Machine-learning estimates, not calculations

| Compound | Theory | Remark | Result |
|---|---|---|---|
| Fm-3m Cu(111)/C2/m AlNbO4(110) | ML-predicted r2SCAN+rVV10 | this method failed a lab check: work of separation | interface separation energy 0.91 J/m² |
| Fm-3m LaSb(100)/Pna21 CdP2(100) | ML-predicted r2SCAN+rVV10 | this method failed a lab check: work of separation | interface separation energy 0.78 J/m² |
| Pm-3m VIr3(110)/C2/c Y2MoO6(100) | ML-predicted r2SCAN+rVV10 | this method failed a lab check: work of separation | interface separation energy 2.33 J/m² |
| Fd-3m TiW(110) [bcc (110)]/P-3m1 MgCl2(0001) | ML-predicted r2SCAN+rVV10 | this method failed a lab check: work of separation | interface separation energy 0.26 J/m² |
| Pnma Cr3C(001)/R-3m Sr2NBr(0001) | ML-predicted r2SCAN+rVV10 | this method failed a lab check: work of separation | interface separation energy 0.65 J/m² |
| P6/mmm TaB2(0001)/Pm-3m YAg(100) | ML-predicted r2SCAN+rVV10 | - | interface separation energy 4.3 J/m² |
| NiAl(110)/rock salt-type NaCl(110) interface | ML-predicted r2SCAN+rVV10 | this method failed a lab check: a work of adhesion's change between two substrates | work of interfacial separation per unit area 0.4 J/m² |
| P4/mbm RbAlF4(001)/Pnma LaBO3(101) | ML-predicted r2SCAN+rVV10 | - | interface separation energy 0.42 J/m² |
| P63/mmc Ti2GaN(0001)/Fm-3m PtIn2(110) | ML-predicted r2SCAN+rVV10 | - | interface separation energy 3.48 J/m² |
| P63/mmc Lu(10-10)/P63mc MgTe(10-10) | ML-predicted r2SCAN+rVV10 | this method failed a lab check: work of separation | interface separation energy 1.33 J/m² |
| P63/mmc Ti(0001)/P4/nmm LiOH(001) | ML-predicted r2SCAN+rVV10 | this method failed a lab check: work of separation | interface separation energy 0.83 J/m² |
| P4/mmm Sr2Nb5O9(001)/P-6m2 InSe(0001) | ML-predicted r2SCAN+rVV10 | this method failed a lab check: work of separation | interface separation energy 0.86 J/m² |
| P4/mmm TiAl(110)/Cmce FeSi2(110) | ML-predicted r2SCAN+rVV10 | this method failed a lab check: work of separation | interface separation energy 3.25 J/m² |
| P63/m Nb3Te4(10-10) on Pm-3n V3Sn(100) | ML-predicted r2SCAN+rVV10 | - | interface separation energy 2.1 J/m² |
| Pm-3m CsHgF3(110)/Fd-3m Si(100) | ML-predicted r2SCAN+rVV10 | - | interface separation energy 2.05 J/m² |
| P6/mmm LaCu2(0001) on Pm-3m ScRh3(111) | ML-predicted r2SCAN+rVV10 | - | interface separation energy 3.29 J/m² |
| Pmn21 TaIrTe4(001)/P21/c As2S3(010) | ML-predicted r2SCAN+rVV10 | this method failed a lab check: work of separation | interface separation energy 0.25 J/m² |
| Pm-3m MgAg(100)/Im-3m Mo(110) | ML-predicted r2SCAN+rVV10 | - | interface separation energy 2.75 J/m² |
| P-3m1 Ge2As2Te5(0001)/P63/mmc GaS(0001) | ML-predicted r2SCAN+rVV10 | - | interface separation energy 0.22 J/m² |
| P4/mbm V3B2(201) on Fm-3m AgBr(100) | ML-predicted r2SCAN+rVV10 | this method failed a lab check: work of separation | interface separation energy 1.75 J/m² |
| P-31m Ta2N(10-10)/P6/mmm BaAg5(11-21) | ML-predicted r2SCAN+rVV10 | - | interface separation energy 2.31 J/m² |
| Al(001) on MoO2(010) (tugarinovite structure) | ML-predicted r2SCAN+rVV10 | this method has passed no lab check, and failed one on pairs that react | work of interfacial separation per unit area 2.64 J/m² |
| Au(111) on N-ended Ti3AlN(001) (antiperovskite structure) | ML-predicted r2SCAN+rVV10 | this method has passed no lab check, and failed one on pairs that react | work of interfacial separation per unit area 2.57 J/m² |
| Cmcm YSi(111)/Fm-3m YP(100) | ML-predicted r2SCAN+rVV10 | - | interface separation energy 1.16 J/m² |